{"compound": "monolayer MoSe2 on CoSi2(110)", "method": "ML-r2SCAN+rVV10", "unrelaxed W_sep [J/m2]": 0.66}
{"compound": "W(100)/MoSe2 monolayer junction", "method": "ML-r2SCAN+rVV10", "unrelaxed W_sep [J/m2]": 2.07}
{"compound": "Ru(0001)/α-In2Se3 monolayer (tetrahedral In down) junction", "method": "ML-r2SCAN+rVV10", "unrelaxed W_sep [J/m2]": 2.20}
{"compound": "Ru(0001)/GaSe monolayer junction", "method": "ML-r2SCAN+rVV10", "unrelaxed W_sep [J/m2]": 1.14}
{"compound": "Ga(010)/ZrNCl monolayer junction", "method": "ML-r2SCAN+rVV10", "unrelaxed W_sep [J/m2]": 0.19}
{"compound": "V(110)/PdS2 monolayer junction", "method": "ML-r2SCAN+rVV10", "unrelaxed W_sep [J/m2]": 6.38}
{"compound": "PdBi2/MoSe2 monolayer junction", "method": "ML-r2SCAN+rVV10", "unrelaxed W_sep [J/m2]": 0.36}
{"compound": "Os(0001)/BiOBr monolayer junction", "method": "ML-r2SCAN+rVV10", "unrelaxed W_sep [J/m2]": 0.50}